Output of a DFT surrogate for real and hypothetical materials

Mn9O10 (P-1), (2-21) surface, from the bulk band edges by ML-r2SCAN+U → VBM depth below vacuum 4.18 eV
MgS (F-43m), (110) surface, from the bulk band edges by ML-HSE06 → VBM depth below vacuum 7.21 eV
MgSn2O3(010) (Pcca), from the bulk band edges by ML-r2SCAN+rVV10 → VBM depth below vacuum 4.86 eV
KHTeOF4(001) (P2_1), from the bulk band edges by ML-HSE06 → VBM depth below vacuum 8.37 eV
LuAlO3(121) (Imma), from the bulk band edges by ML-r2SCAN → VBM depth below vacuum 7.19 eV
MgSiN2(100) (Pna2_1), from the bulk band edges by ML-HSE06 → VBM depth below vacuum 6.18 eV
K2U2In3Si3O16(010) (P2_1/c), from the bulk band edges by ML-HSE06 → VBM depth below vacuum 5.79 eV
CaSeO4(001) (P-1), from the bulk band edges by ML-HSE06 → VBM depth below vacuum 9.20 eV
InAl3N4 (Cm), (010) surface, from the bulk band edges by ML-HSE06 → VBM depth below vacuum 6.07 eV
Ba2TiCr4H4O18(001) (Pmm2), from the bulk band edges by ML-r2SCAN → VBM depth below vacuum 7.85 eV
CuTa3O8(10-1) (P2_1/c), from the bulk band edges by ML-HSE06 → VBM depth below vacuum 6.61 eV
BaCdZn2Te4(102) (I-42m), from the bulk band edges by ML-HSE06 → VBM depth below vacuum 5.16 eV